Approximate values: calculated results with some random noise added.

Entry for the Ag3PO4 (100) [P-43n]/Pb2ZrTiO6 (110) [I4mm] [perovskite (100)] interface: approximate r²SCAN+rVV10 with HSE06 band edges electron barrier from Pb2ZrTiO6 into Ag3PO4 = -2.27 eV.
Note on As migration by the interstitial mechanism in TiO2 (I41/amd, anatase, charge +5): E_mig for 3D diffusion with approximate HSE06 is about 1.63 eV.
The table lists the approximate HSE06 metastable trap depth E_c − E_t (3+/2+) for a defect pair of Hf substituting for Y and N substituting for O in bixbyite yttria as 4.24 eV.
Here the segregation energy from bulk Ge for Br as an interstitial at the interface of Ge on Si(110) (1.59×10¹⁴ per cm²) (remark: another sort of site lies lower) is given by approximate HSE06 as 0.0 eV.
We report the approximate HSE06 energy on the Ga site in the fourth atomic layer of In0.5Ga0.5P relative to the main interface site for Cd substituting for Al, Ga or In at the In0.5Al0.5P/In0.5Ga0.5P(001) interface (1.55×10¹⁴ per cm²) as -0.03 eV.
In the approximate r²SCAN description of a Be3Co electrode on amorphous ZrO2 (remark: a learned potential made the glass), the work of separation with slabs frozen at the interface geometry is 2.91 J m-2.
Here the hole barrier from Al0.8125Ga0.1875Sb into In0.6875Ga0.3125As for an AlxGa1−xSb (x = 0.8125)/InxGa1−xAs (x = 0.6875) heterostructure, strained to InAs (001) is given by approximate HSE06+SOC as 0.30 eV.
The approximate r²SCAN result for the E_rel (lowest found at r = 3.84 Å, q = -3, zero at the nearest pair) of a defect pair of Ba substituting for Hf and N substituting for O in baddeleyite-type hafnia is about -0.50 eV.
With approximate r²SCAN+rVV10 with HSE06 band edges, the electron barrier from KErTe2 into SnSb2Te4 for the SnSb2Te4 (0001) [R-3m]/KErTe2 (0001) [R-3m] interface (remark: 4f levels left out) is about -2.40 eV.
The approximate HSE06 functional places the complex binding energy (isolated defects minus complex) for neutral pair from neutral constituents for a defect pair of Ti substituting for Si and interstitial F in 4H-silicon carbide at about 0.34 eV.
Our approximate HSE06+SOC estimate of the hole barrier from GaP0.6875Sb0.3125 into Al0.8125Ga0.1875As for a GaP1−xSbx (x = 0.3125)/AlxGa1−xAs (x = 0.8125) heterostructure, strained to GaP0.6875Sb0.3125 (001) is 0.71 eV.
Evaluating the Schottky barrier Φ_p for a Hf3Rh5/ZnO (10-10) Schottky contact (remark: this method failed its lab check) with approximate r²SCAN with HSE06 band edges gives about 2.8 eV.
